Surrogate-model predictions

[surrogate r²SCAN+rVV10] scheelite CaWO₄(001) with a bcc Mo(100) overlayer (remark: this method failed a lab check: work of separation): ideal work of separation (W_sep) = 1.76 J/m²
[surrogate r²SCAN+rVV10] L12 ThRh₃(100) with a tetragonal CuAu(110) overlayer: ideal work of separation (W_sep) = 3.52 J/m²